A fitted model's guesses for real and hypothetical materials (not simulated directly):

At the ML-hybrid DFT (HSE06) level, NaCuAsO4 (P-1) shows a predicted band gap of 4.0 eV.
At the ML-hybrid DFT (HSE06) level, C₁₅H₁₈N₂O (P6₃) shows a predicted band gap of 4.6 eV.
At the ML-hybrid DFT (HSE06) level, LiHfSbSe₄ (P4₁22) shows a predicted band gap of 1.4 eV.
At the ML-hybrid DFT (HSE06) level, Ca₈Ti₃Nb₄O₂₄ (P3m1) shows a predicted band gap of 3.8 eV.
According to ML-hybrid DFT (HSE06), Ba₇Na₂Y₄O₁₄ (I4/m) has a predicted band gap of 4.1 eV.
According to ML-DD-RSH-CAM with spin-orbit coupling, Rb6SbAsO8 (Pnma) has a predicted band gap of 6.7 eV.
According to ML-hybrid DFT (HSE06), Sr₂Nb₉S₄I₂₀Cl₃ (Cm) has a predicted band gap of 1.1 eV.
According to ML-hybrid DFT (HSE06), NaZrBr5 (P212121) has a predicted band gap of 3.7 eV.
According to ML-hybrid DFT (HSE06), Zn₂Ga₃Ag₃Hg₄Se₁₂ (Cm) has a predicted band gap of 0.8 eV.
At the ML-hybrid DFT (HSE06) level, Ca2MoO4(AsO4) (I-4) shows a predicted band gap of 2.9 eV.
According to ML-hybrid DFT (HSE06), Sr₂MgZnIn₆As₂Se₁₀ (P2/m) has a predicted band gap of 1.1 eV.
At the ML-hybrid DFT (HSE06) level, Sr₂ScRuO₆ (Fm3̄m) shows a predicted band gap of 1.9 eV.